Wherever a method is named below, the value is a machine-learned estimate of what it would give, not a calculation or measurement. Some random noise has been added.

Estimated relaxed separation work (lower of the values for leaving the impurity on the film or on the substrate) for a film of Ag(001) on W-ended tungsten carbide-type WC(0001) with O at a coverage of 2/3 ML at the interface (remark: not checked against measurements) (ML-predicted r2SCAN): 0.8 J/m^2.
With the ML-predicted r2SCAN+rVV10 functional, the work of adhesion (energy per area to part the interface into relaxed surfaces, leaving the impurity where the energy is lower) for an interface holding B at a dose of 9.5e14 cm^-2 between Ru(0001) and BaO-ended cubic perovskite-type BaZrO3(001) (remark: this method failed a lab check: a work of adhesion's change between two substrates) works out to 2.5 J/m^2.
Q: What is the ML-predicted HSE06 complex binding energy (positive means attraction) for neutral pair from neutral constituents for the silver-nitrogen pair (Ag_Ge–N_i) in diamond-cubic Ge? A: about 1.04 eV.
Entry for monoclinic tungsten trioxide-type WO3(010) coated with Pt(001), with 3.6 B atoms per square nanometre at the boundary (remark: this method failed a lab check: a work of adhesion's change between two substrates): ML-predicted r2SCAN+rVV10 work of separation (relaxed, with the impurity staying on whichever surface gives the lower energy) = 0.7 J/m^2.
ML-predicted HSE06 puts the association energy (neutral pair from neutral constituents, isolated defects minus complex) for an Ag atom occupying a Ge lattice site paired with a Pd atom occupying a Ge lattice site (AgGe–PdGe) in zinc-blende Si₀.₅Ge₀.₅ (F-43m, #216, ordered alloy) at 0.30 eV.
ML-predicted r2SCAN puts the dopant segregation energy for the PtZn/Si(001) heterointerface hosting P on a host lattice site (remark: an idealized interface) at -0.8 eV.
For the complex formed by an interstitial Al atom and an interstitial Ta atom in diamond-cubic Ge (Fd-3m), the binding energy (positive if they attract) (between neutral defects) expected from ML-predicted HSE06 is 1.4 eV.
Entry for the Ru interstitial placed at the SrSi-on-Si(110) interface (remark: an idealized interface): ML-predicted r2SCAN segregation energy (minimum dopant energy over interface sites minus its energy within the semiconductor) = -2.38 eV.
Using ML-predicted r2SCAN, we find that the segregation energy (best interface site versus semiconductor bulk, negative values favour pile-up) for TaB2 on Si(001) with a single Fe interstitial at the interface (remark: an idealized interface) is -2.42 eV.
We report the ML-predicted r2SCAN relaxed work of separation (cost per unit area of detaching the film, with the impurity on the more favourable face) for the Ag(001)/Si-ended A15-type V3Si(111) interface with H at a coverage of 0.86 ML (remark: not checked against measurements) as 1.26 J/m^2.
In ML-predicted r2SCAN, the bulk-to-interface transfer energy (dopant energy at the best interface site minus that in the semiconductor) associated with an interstitial Au atom at the junction of La2Ni3 and Si(110) (remark: an idealized interface) is about -3.8 eV.
The ML-predicted HSE06 prediction for the binding energy of the complex (positive means attraction) for neutral defects of a Sc–S defect pair (Sc_{i}–S_{As}) in zinc-blende AlAs is 0.2 eV.
We report the ML-predicted r2SCAN relaxed work of separation (impurity left on the energetically preferred surface) for the Ir(111)/Sr-ended orthorhombic perovskite-type SrHfO3(010) stack with an amount of P equivalent to 2/3 ML between the layers (remark: not checked against measurements) as 0.49 J/m^2.
